ML-r2SCAN+rVV10 predicts that B1 Hg1 Lu1 S4 (space group P2_1, No. 4) (remark: without LO-TO splitting) has an ω_max(Γ) of 741 cm⁻¹.

ML-r2SCAN with hybrid band edges gives amorphous Zn0.9Si0.1S1.1 on Ga2AsP (remark: a learned potential made the glass; this method failed a lab check) a conduction-edge offset (Zn0.9Si0.1S1.1 relative to Ga2AsP) of 0.98 eV.

ML-r2SCAN+rVV10 gives the (10-12) Mg1 Se1 surface (space group P3_121, No. 152) a surface formation energy of 0.56 J/m2.

ML-r2SCAN+rVV10 gives amorphous silicon-boron-carbon-nitrogen (42 at.% Si, 20 at.% B, 29 at.% C and 9 at.% N, mass density 2.683 g cm⁻³) (remark: a learned potential made the glass) a formation energy E_f of 0.02 eV atom⁻¹.

ML-r2SCAN+rVV10 predicts that Bi12 Ir4 Sr1 (space group Im-3, No. 204) has a bare plasma frequency ωpl of 2.25 eV.

ML-r2SCAN meta-GGA predicts that amorphous Ta0.36Ge0.35Mg0.29Ox (remark: a learned potential made the glass) has an energy of formation of -2.66 eV atom⁻¹.

ML-r2SCAN meta-GGA predicts that Al5 Sn1 Sr5 (space group P-6m2, No. 187) has a predicted bandgap of 0.00 eV.

ML-HSE06+SOC gives a Cd0.8125Zn0.1875Se/Al0.3125Ga0.6875As0.5Sb0.5 heterostructure on InAs(110) (remark: this method failed a lab check) a conduction band offset ΔEc (positive if lower in Zn0.1875Cd0.8125Se) of 0.41 eV.

ML-r2SCAN meta-GGA predicts that the (103) surface of Ba3La2O7 (space group I4/mmm) has an E_vac − EF of 3.74 eV.

ML-r2SCAN+U gives Nd3Cu4Tc2O9 (space group Cmme) an E_form of -2.12 eV atom⁻¹.

ML-r2SCAN meta-GGA gives the (111) surface of MgS2O7 (space group P1) (from the bulk band edges) an E_vac − E_VBM of 9.46 eV.

ML-r2SCAN meta-GGA gives PdIr7 (space group Fm-3m) (remark: without LO-TO splitting) an ω_max(Γ) of 207 cm⁻¹.

ML-r2SCAN meta-GGA predicts that C3 Sb2 Ti4 (space group P-3m1, No. 164) has a bare plasma frequency ωpl of 4.18 eV.

ML-r2SCAN meta-GGA predicts that As3 Cu3 Li1 (space group R-3, No. 148) has a shear modulus μ of 20.4 GPa.

ML-r2SCAN meta-GGA gives a Pt3Pb/ZrO2 stack (remark: a learned potential made the glass) a work of separation W_sep without relaxation of 0.74 J/m2.

ML-r2SCAN+rVV10 gives C2 F6 Po2 (space group P2_12_12, No. 18) a bulk modulus B of 14.8 GPa.

ML-r2SCAN+U and HSE06 predicts that Hf1 Mn1 O4 Zn1 (space group Cmcm, No. 63) has a static dielectric constant ε0 of 15.1.

ML-r2SCAN meta-GGA predicts that Ba7 Nb6 O22 Pd16 (space group R-3m, No. 166) has an E_form of -1.98 eV atom⁻¹.

ML-r2SCAN+rVV10 gives the (201) As2 O1 Te2 surface (space group C2/m, No. 12) an E_vac − E_VBM of 5.08 eV.

ML-r2SCAN with HSE06's shift predicts that amorphous Te0.3Bi0.25Pb0.25W0.2Ox (remark: a learned potential made the glass; this method failed a lab check) has a predicted Tauc bandgap Eg of 3.57 eV.

ML-r2SCAN+rVV10 predicts that As1 K2 Tl1 (space group Amm2, No. 38) has a predicted bandgap of 0.23 eV.

ML-r2SCAN with HSE06 band edges predicts that Re2P on diamond(111) (remark: this method failed a lab check) has an electron barrier height of 4.37 eV.

ML-r2SCAN+rVV10 predicts that the (010) Nb2 O9 Ta1 Y1 surface (space group C2/c, No. 15) has a surface formation energy of 0.97 J/m2.

ML-r2SCAN+rVV10 with HSE06 band edges predicts that a V(110) contact to ZrS3 monolayer (remark: this method failed a lab check) has an electron barrier height of 0.01 eV.